Estimated by a model fitted to DFT

ML-estimated r2SCAN+rVV10 run on Fm-3m Cu(111) on I4/mcm Fe2B(211) finished: interface separation energy = 3.61 J/m^2
ML-estimated r2SCAN+rVV10 run on Cr(110)–rock salt-type KBr(110) interface (remark: this method failed a lab check: a work of adhesion's change between two substrates) finished: work of interfacial separation per unit area = 0.51 J/m^2